Q: What does ML-r2SCAN+U give for RhV3O8 (space group P-1)?
A: The compression modulus is 160 GPa.

Task: estimate the ML-r2SCAN meta-GGA result for HBCCl6 (space group P21/c).
Answer: compression modulus 8.0 GPa

Q: What does ML-r2SCAN+rVV10 give for Cs2Cd2Te2Se (space group P2221)?
A: The compression modulus is 21.6 GPa.

Q: What does ML-r2SCAN meta-GGA give for Rb3HSe2O8 (space group Pmmm)?
A: The compression modulus is 24.8 GPa.

Q: What does ML-r2SCAN meta-GGA give for Sc3Ag4Al2 (space group No. 12)?
A: The compression modulus is 90 GPa.

Q: What does ML-r2SCAN meta-GGA give for ZnMn2InN (space group No. 8)?
A: The compression modulus is 92 GPa.

Q: What does ML-r2SCAN+rVV10 give for Ca2MgP2 (space group No. 36)?
A: The compression modulus is 54 GPa.

Q: What does ML-r2SCAN meta-GGA give for Zr3NiPt2Mg3 (space group P-62m)?
A: The compression modulus is 120 GPa.

Q: What does ML-r2SCAN meta-GGA give for Sc6Ti5Nb9Se10 (space group No. 12)?
A: The compression modulus is 109 GPa.

Q: What does ML-r2SCAN meta-GGA give for In16PdPt7Au8 (space group No. 83)?
A: The compression modulus is 119 GPa.

Task: estimate the ML-r2SCAN+rVV10 result for Pt3Hf4SnS16 (space group R-3m).
Answer: compression modulus 39.5 GPa

Task: estimate the ML-r2SCAN meta-GGA result for La4InO3 (space group No. 194).
Answer: compression modulus 88 GPa

Q: What does ML-r2SCAN+rVV10 give for C11H14BrNO2 (space group No. 2)?
A: The compression modulus is 12.4 GPa.

Task: estimate the ML-r2SCAN meta-GGA result for Zr2Fe2B3 (space group No. 69).
Answer: compression modulus 190 GPa

Task: estimate the ML-r2SCAN meta-GGA result for pyrochlore dysprosium titanate.
Answer: compression modulus 210 GPa

Task: estimate the ML-r2SCAN+D4 result for Li2BaSnTe4 (space group I-42m).
Answer: compression modulus 25.6 GPa